Estimates for ideal, clean interfaces

{"formula": "LaFeO3(100) covered by VRh3(110)", "xc": "surrogate r2SCAN+rVV10", "remark": "this method failed a lab check: work of separation", "W_sep [J/m²]": 2.78}
{"formula": "PdCoO2(01-12) covered by NbB(111)", "xc": "surrogate r2SCAN+rVV10", "W_sep [J/m²]": 3.14}
{"formula": "ilmenite-type CaSnO3(0001) covered by Nb2AlC(0001)", "xc": "surrogate r2SCAN+rVV10", "remark": "this method failed a lab check: work of separation", "W_sep [J/m²]": 2.09}
{"formula": "P4/mbm Hf3Ge2(100) on Pnma Ni2Ge(100)", "xc": "surrogate r2SCAN+rVV10", "W_sep [J/m²]": 4.24}
{"formula": "rhombohedral InSe(0001) covered by MgAl2Se4(0001)", "xc": "surrogate r2SCAN+rVV10", "W_sep [J/m²]": 0.25}
{"formula": "Y2SiO5(20-1) covered by Nb(110)", "xc": "surrogate r2SCAN+rVV10", "remark": "this method failed a lab check: work of separation", "W_sep [J/m²]": 1.67}
{"formula": "K3P(0001) covered by InGaO3(0001)", "xc": "surrogate r2SCAN+rVV10", "W_sep [J/m²]": 1.02}
{"formula": "LaN(100) covered by LaRh2(100)", "xc": "surrogate r2SCAN+rVV10", "remark": "this method failed a lab check: work of separation", "W_sep [J/m²]": 2.33}
{"formula": "TiGa3(112) covered by Nb5B6(010)", "xc": "surrogate r2SCAN+rVV10", "W_sep [J/m²]": 3.79}
{"formula": "Pnnm Pd2B(101) on P42/mnm Ti2N(110)", "xc": "surrogate r2SCAN+rVV10", "W_sep [J/m²]": 4.41}
{"formula": "Sb(0001) on GeO2(101) (rutile structure)", "xc": "surrogate r2SCAN+rVV10", "remark": "this method failed a lab check: a work of adhesion's change between two substrates", "W_sep [J/m²]": 0.38}
{"formula": "KMgF3(100) covered by YRh2(100)", "xc": "surrogate r2SCAN+rVV10", "remark": "this method failed a lab check: work of separation", "W_sep [J/m²]": 0.91}
{"formula": "ZnTe(100) covered by ZnFe2O4(100)", "xc": "surrogate r2SCAN+rVV10", "W_sep [J/m²]": 1.66}
{"formula": "cubic C(100) covered by TbAs(100)", "xc": "surrogate r2SCAN+rVV10", "remark": "this method failed a lab check: work of separation", "W_sep [J/m²]": 2.74}
{"formula": "hexagonal BN(0001) covered by ZnTe(110)", "xc": "surrogate r2SCAN+rVV10", "W_sep [J/m²]": 0.23}
{"formula": "Re(0001) on HfO2(210) (polar orthorhombic hafnia structure)", "xc": "surrogate r2SCAN+rVV10", "remark": "this method failed a lab check: a work of adhesion's change between two substrates", "W_sep [J/m²]": 1.76}
{"formula": "Y2Ge2O7(001) covered by SrZrN2(10-14)", "xc": "surrogate r2SCAN+rVV10", "W_sep [J/m²]": 1.44}
{"formula": "TiN(100) covered by TiSe2(0001)", "xc": "surrogate r2SCAN+rVV10", "W_sep [J/m²]": 1.19}
{"formula": "fcc Co(110) covered by FeNi3(110)", "xc": "surrogate r2SCAN+rVV10", "W_sep [J/m²]": 6.44}
{"formula": "HoMg(110) covered by TiRu(110)", "xc": "surrogate r2SCAN+rVV10", "W_sep [J/m²]": 3.13}
{"formula": "interface between Au(111) and HfO2(101) (tetragonal zirconia type)", "xc": "surrogate r2SCAN+rVV10", "remark": "this method failed a lab check: a work of adhesion's change between two substrates", "W_sep [J/m²]": 0.71}
{"formula": "NdAlO3(11-20) covered by Sr2SnS4(100)", "xc": "surrogate r2SCAN+rVV10", "W_sep [J/m²]": 0.64}
{"formula": "rhombohedral GeTe(11-20) covered by VRh3(100)", "xc": "surrogate r2SCAN+rVV10", "remark": "this method failed a lab check: work of separation", "W_sep [J/m²]": 2.64}
{"formula": "TaN(11-20) (P-62m) covered by WC(10-10)", "xc": "surrogate r2SCAN+rVV10", "W_sep [J/m²]": 3.14}